{"formula": "SrBe3In2O7", "sg": "P63mc", "xc": "ML-DFT (r2SCAN)", "electron effective mass m* [m_0]": 0.41}
{"formula": "La2PtO4", "sg": "Cmce", "xc": "ML-r2SCAN+rVV10", "ΔEf [eV/atom]": -2.84}
{"formula": "In0.9375Ga0.0625As0.9375Sb0.0625/Al0.75Ga0.25Sb on GaSb(001)", "xc": "ML-HSE06 + spin-orbit coupling", "remark": "this method failed a lab check", "ΔEv (In0.9375Ga0.0625As0.9375Sb0.0625 relative to Al0.75Ga0.25Sb) [eV]": -0.22}
{"formula": "amorphous Ta65Cu35 oxide", "xc": "ML-r2SCAN with HSE06's shift", "remark": "a learned potential made the glass; this method failed a lab check", "estimated Tauc gap [eV]": 4.28}
{"formula": "Pbcn Mo2C(101) on R-3m B6O(10-11)", "xc": "ML-r2SCAN+rVV10 with HSE06 band edges", "remark": "this method failed a lab check", "n-type Schottky barrier height [eV]": 1.21}
{"formula": "La6MnBiC2", "sg": "Cmmm", "case": "neutral carbon vacancy, C-rich", "xc": "ML-DFT (r2SCAN)", "E_f [eV]": 0.87}
{"formula": "LiSiPSe", "sg": "Pca21", "xc": "ML-DFT (r2SCAN)", "modulus of rigidity [GPa]": 24.5}
{"formula": "Na2PdS8O26(100)", "sg": "P-1", "case": "from the bulk band edges", "xc": "ML-hybrid DFT (HSE06)", "valence band maximum below the vacuum level [eV]": 8.78}